Estimated by a model fitted to DFT

At the ML-estimated HSE06 level, a phosphorus–potassium defect pair (P_Si–K_i) in α-quartz silica (P3_221) shows an E_bind for p-type limit, E_F = E_v (positive if bound) of -1.16 eV.
At the ML-estimated HSE06 level, a boron–carbon defect pair (B_In–C_i) in zinc-blende indium phosphide (remark: shallow levels aren't counted) shows a (0/-) acceptor level below the conduction band of 0.02 eV.